compound; theory; remark; result
junction between Mg0.625Hg0.375Se and GaSb0.6875As0.3125, (001) orientation, at the in-plane lattice constant of In0.875Al0.125As; ML-HSE06 with spin–orbit coupling; this method failed a lab check; E_v(Hg0.375Mg0.625Se) - E_v(GaAs0.3125Sb0.6875) -1.5 eV
junction between Ga0.375Al0.625As and Ga0.0625In0.9375P, (001) orientation, at the in-plane lattice constant of InP; ML-HSE06 with spin–orbit coupling; this method failed a lab check; E_v(Al0.625Ga0.375As) - E_v(In0.9375Ga0.0625P) 0.3 eV
junction between AlSb and Mg0.0625Zn0.9375Te, (001) orientation, at the in-plane lattice constant of GaSb; ML-HSE06 with spin–orbit coupling; this method failed a lab check; E_v(AlSb) - E_v(Zn0.9375Mg0.0625Te) 0.4 eV
junction between Ga0.5625In0.4375Sb and In0.3125Al0.6875As0.4375Sb0.5625, (001) orientation, at the in-plane lattice constant of AlSb; ML-HSE06 with spin–orbit coupling; this method failed a lab check; E_v(In0.4375Ga0.5625Sb) - E_v(In0.3125Al0.6875As0.4375Sb0.5625) 0.6 eV
junction between Ge and In0.125Al0.1875Ga0.6875As, (110) orientation, at the in-plane lattice constant of Si; ML-HSE06 with spin–orbit coupling; this method failed a lab check; E_v(Ge) - E_v(In0.125Al0.1875Ga0.6875As) 0.6 eV
InP/Al0.4375Ga0.5625As0.3125Sb0.6875 on InP(001); ML-HSE06 with spin–orbit coupling; this method failed a lab check; E_v(InP) - E_v(Al0.4375Ga0.5625As0.3125Sb0.6875) -0.9 eV
junction between Ga0.0625In0.9375As and Ga0.8125Al0.1875As, (001) orientation, at the in-plane lattice constant of GaAs; ML-HSE06 with spin–orbit coupling; this method failed a lab check; E_v(In0.9375Ga0.0625As) - E_v(Al0.1875Ga0.8125As) 0.4 eV
Hg0.3125Zn0.6875S0.75Se0.25/Si0.40625Ge0.59375 on Si(001); ML-HSE06 with spin–orbit coupling; this method failed a lab check; E_v(Hg0.3125Zn0.6875S0.75Se0.25) - E_v(Si0.40625Ge0.59375) -1.1 eV